Values estimated by a neural network for possibly hypothetical materials (not calculations):

compound	symmetry	case	functional	remark	result
a-Mg0.58N0.25C0.17 (2.615 g/cm3)	-	-	ML-DFT-r2SCAN	a learned potential made the glass	low-frequency dielectric constant 13.3
a-Si0.51La0.35Y0.14O1.75	-	-	ML-DFT-HSE06	a learned potential made the glass	predicted electronic gap counting tail states 5.75 eV
MnCr3P6Te2O24 (001)	No. 1	-	ML-r2SCAN+U+rVV10	-	valence band maximum below the vacuum level 6.01 eV
NbSi2 on InAlAs2(001)	-	-	ML-DFT-r2SCAN	-	interface energy 1.49 J/m2
Mn2WO4	No. 166	-	ML-r2SCAN+U	-	modulus of elasticity in shear 40.9 GPa
HfMn4Ni15 (311)	No. 123	-	ML-DFT-r2SCAN	-	E_vac − EF 4.56 eV
(CH4)8(CS2)	No. 5	-	ML-r2SCAN+rVV10	-	heat of formation -0.15 eV atom⁻¹
BiAuSe2 (102)	No. 62	from the bulk band edges	ML-r2SCAN+rVV10	-	valence band maximum below the vacuum level 5.26 eV
SrCrF4	I4/mcm	-	ML-r2SCAN+U and HSE06	-	low-frequency dielectric constant 6.6
two-layer Ta3TeCl7 slab	-	-	ML-r2SCAN+rVV10	this method failed a lab check	separation work 0.242 J/m2
interface of In0.9375Al0.0625As0.5625P0.4375 with AlSb, pseudomorphic on GaSb(001)	-	-	ML-HSE06+SOC	this method failed a lab check	conduction-band edge of AlSb above that of In0.9375Al0.0625As0.5625P0.4375 1.13 eV
SeS	No. 152	-	ML-DFT-r2SCAN	-	r2SCAN electronic dielectric constant 6.70
CsH	No. 225	Cs(i) center	ML-r2SCAN+rVV10 with HSE06 band edges	further charges may be stable	(1+/0) CTL above the VBM 3.26 eV
Sc3Si2 (001)	No. 127	-	ML-RPBE	-	ΔE_N (RPBE) -2.48 eV
P2Te4O13	P21/c	-	ML-DFT-r2SCAN	-	optical dielectric constant 3.94
amorphous niobium oxynitride (N/(N+O) = 0.23)	-	-	ML-r2SCAN+rVV10	a learned potential made the glass	energy of formation from the elements -2.47 eV atom⁻¹